ZnAl2SnO6 (space group C2/m) by ML-r2SCAN+SOC -> conduction spin splitting 0 meV
Na6H4O (space group Cmcm) by ML-r2SCAN+SOC -> conduction spin splitting 0 meV
LiSrYH4F2 (space group I4mm) by ML-r2SCAN+SOC -> conduction spin splitting 0 meV
MgCdTi2O6 (space group R3) by ML-r2SCAN+SOC -> conduction spin splitting 3 meV
Rb2SeBr4 (space group I4/mmm) by ML-r2SCAN+SOC -> conduction spin splitting 0 meV
SrAl2(P2O7)2 (space group P-1) by ML-r2SCAN+SOC -> conduction spin splitting 0 meV
Y2(SB4)3 (space group R-3c) by ML-r2SCAN+SOC -> conduction spin splitting 0 meV
YGeBiO5 (space group Pccm) by ML-r2SCAN+SOC -> conduction spin splitting 0 meV
Mg2ZnPN (space group Pnma) by ML-r2SCAN+SOC -> conduction spin splitting 0 meV
ordered Ba0.75Ca0.25S (space group Cmmm) by ML-r2SCAN+SOC -> conduction spin splitting 0 meV
MgTlAlF6 (space group P312) by ML-r2SCAN+SOC -> conduction spin splitting 12 meV
CsRb2ThBrCl8 (space group P3m1) by ML-r2SCAN+SOC -> conduction spin splitting 0 meV